These calculated values have been blurred a little, so none is exact

| Crystal | Symmetry | Case | Theory | Remark | Binding energy of the complex (energy released on pairing) for Vac$_{Si}^{0}$ + H$_{i}^{1+}$ -> (Vac$_{Si}$–H$_{i}$)$^{1+}$ [eV] |
|---|---|---|---|---|---|
| 3C-carborundum | No. 216 | pair made of H in an interstitial position and a Si vacancy defect | approximate HSE06 | v_Si–H_i(+1) can rearrange into a lower defect; v_Si–H_i can rearrange into a lower defect; v_Si can rearrange into a lower defect | 2.51 |